Properties predicted by machine learning for possibly hypothetical materials (not calculations)

Al0.125Ga0.875As/In0.6875Al0.3125P on In0.1875Al0.8125P(001)
functional: ML-HSE06+SOC
remark: this method failed a lab check
CBM of In0.6875Al0.3125P relative to Al0.125Ga0.875As: -0.03 eV

ZnSe0.8125Te0.1875/Al0.5625Ga0.4375As on InP(001)
functional: ML-HSE06+SOC
remark: this method failed a lab check
CBM of Al0.5625Ga0.4375As relative to ZnSe0.8125Te0.1875: 0.19 eV

Zn0.625Cd0.375Se/MgSe on GaP0.5625Sb0.4375(001)
functional: ML-HSE06+SOC
remark: this method failed a lab check
CBM of MgSe relative to Zn0.625Cd0.375Se: 0.81 eV

Zn0.75Mg0.25O/Zn0.75Cd0.25O heterostructure, pseudomorphic on GaN(10−10)
functional: ML-HSE06+SOC
remark: this method failed a lab check
CBM of Cd0.25Zn0.75O relative to Mg0.25Zn0.75O: -0.83 eV

AlAs0.3125P0.6875/Al0.375Ga0.625P on Zn0.25Mg0.75S(110)
functional: ML-HSE06+SOC
remark: this method failed a lab check
CBM of Al0.375Ga0.625P relative to AlAs0.3125P0.6875: 0.27 eV

Zn0.8125Cd0.125Mg0.0625S0.3125Te0.6875/Al0.5Ga0.5As0.1875Sb0.8125 heterostructure, pseudomorphic on Hg0.25Mg0.75Se(110)
functional: ML-HSE06+SOC
remark: this method failed a lab check
CBM of Al0.5Ga0.5As0.1875Sb0.8125 relative to Zn0.8125Cd0.125Mg0.0625S0.3125Te0.6875: 0.33 eV

AlSb/In0.5Al0.4375Ga0.0625As heterostructure, pseudomorphic on InP(001)
functional: ML-HSE06+SOC
remark: this method failed a lab check
CBM of In0.5Al0.4375Ga0.0625As relative to AlSb: -0.46 eV

In0.3125Ga0.6875As0.75Sb0.25/In0.375Al0.625As0.75P0.25 heterostructure, pseudomorphic on In0.25Al0.75As(001)
functional: ML-HSE06+SOC
remark: this method failed a lab check
CBM of In0.375Al0.625As0.75P0.25 relative to In0.3125Ga0.6875As0.75Sb0.25: 0.61 eV

InSb0.0625As0.9375/InP0.625As0.375 heterostructure, pseudomorphic on InAs(001)
functional: ML-HSE06+SOC
remark: this method failed a lab check
CBM of InAs0.375P0.625 relative to InAs0.9375Sb0.0625: 0.29 eV

Ge0.9375Si0.0625/Sn0.125Si0.875 heterostructure, pseudomorphic on Si0.5625Ge0.4375(001)
functional: ML-HSE06+SOC
remark: this method failed a lab check
CBM of Si0.875Sn0.125 relative to Si0.0625Ge0.9375: -0.39 eV

In0.1875Ga0.8125As0.125Sb0.875/CdSe heterostructure, pseudomorphic on GaSb(001)
functional: ML-HSE06+SOC
remark: this method failed a lab check
CBM of CdSe relative to In0.1875Ga0.8125As0.125Sb0.875: -0.40 eV

Cd0.3125Hg0.6875Te/MgTe heterostructure, pseudomorphic on CdTe(110)
functional: ML-HSE06+SOC
remark: this method failed a lab check
CBM of MgTe relative to Hg0.6875Cd0.3125Te: 1.72 eV

Al0.8125Ga0.1875As0.625Sb0.375/InAs heterostructure, pseudomorphic on InP(001)
functional: ML-HSE06+SOC
remark: this method failed a lab check
CBM of InAs relative to Al0.8125Ga0.1875As0.625Sb0.375: -1.08 eV

In0.375Al0.0625Ga0.5625As0.25P0.75/Ga0.4375Al0.5625As heterostructure, pseudomorphic on GaAs0.875P0.125(001)
functional: ML-HSE06+SOC
remark: this method failed a lab check
CBM of Al0.5625Ga0.4375As relative to In0.375Al0.0625Ga0.5625As0.25P0.75: 0.14 eV

In0.5Ga0.5As0.5P0.5/Ga0.625In0.375P heterostructure, pseudomorphic on AlAs(001)
functional: ML-HSE06+SOC
remark: this method failed a lab check
CBM of In0.375Ga0.625P relative to In0.5Ga0.5As0.5P0.5: 0.32 eV

In0.25Ga0.75As0.75Sb0.25/In0.875Ga0.125P on InP(001)
functional: ML-HSE06+SOC
remark: this method failed a lab check
CBM of In0.875Ga0.125P relative to In0.25Ga0.75As0.75Sb0.25: 0.16 eV

GaSb0.5As0.5/Ga0.4375In0.5625As heterostructure, pseudomorphic on InP(110)
functional: ML-HSE06+SOC
remark: this method failed a lab check
CBM of In0.5625Ga0.4375As relative to GaAs0.5Sb0.5: -0.47 eV

ZnO/Al0.8125In0.1875N heterostructure, pseudomorphic on InP(10−10)
functional: ML-HSE06+SOC
remark: this method failed a lab check
CBM of In0.1875Al0.8125N relative to ZnO: 0.63 eV

In0.625Ga0.375As0.875P0.125/InAs0.625P0.375 on InP(110)
functional: ML-HSE06+SOC
remark: this method failed a lab check
CBM of InAs0.625P0.375 relative to In0.625Ga0.375As0.875P0.125: 0.06 eV

GaSb0.5As0.5/Al0.375Ga0.625As0.875Sb0.125 heterostructure, pseudomorphic on InAs(001)
functional: ML-HSE06+SOC
remark: this method failed a lab check
CBM of Al0.375Ga0.625As0.875Sb0.125 relative to GaAs0.5Sb0.5: 0.11 eV

In0.4375Al0.5625As0.6875Sb0.3125/GaAs heterostructure, pseudomorphic on In0.4375Al0.5625Sb(001)
functional: ML-HSE06+SOC
remark: this method failed a lab check
CBM of GaAs relative to In0.4375Al0.5625As0.6875Sb0.3125: -0.65 eV

Sb0.96875V0.03125/InAs on Ge(110)
functional: ML-HSE06+SOC
remark: this method failed a lab check
CBM of InAs relative to Sb0.96875V0.03125: -0.34 eV

InAs/Al0.5625Ga0.4375As0.125Sb0.875 heterostructure, pseudomorphic on GaSb(001)
functional: ML-HSE06+SOC
remark: this method failed a lab check
CBM of Al0.5625Ga0.4375As0.125Sb0.875 relative to InAs: 1.30 eV

In0.6875Ga0.3125As0.75P0.25/In0.375Al0.625As0.8125P0.1875 on AlP(001)
functional: ML-HSE06+SOC
remark: this method failed a lab check
CBM of In0.375Al0.625As0.8125P0.1875 relative to In0.6875Ga0.3125As0.75P0.25: 0.26 eV